Be1 N12 Rb2 [Pca2_1] was studied in ML-r2SCAN, where its electron effective mass along c equals 8.4 m0. Within ML-r2SCAN+U, Ca2 Mg1 O6 Ti1 [R-3] (at 300 K) is found to have a lattice thermal conductivity along the c axis of 2.93 W/m-K. Within ML-r2SCAN+rVV10 with HSE06 band edges, Mn on As's site in BaAl2As2 [P21/c] (in the growth that favours it most) (remark: further charges may be stable) is found to have a ΔE_f(q = -1) with the Fermi energy at the VBM of 2.02 eV. Within ML-r2SCAN, Hf6 Mn2 Ru1 Zn15 [Pm-3] is found to have a Young's modulus of 169 GPa.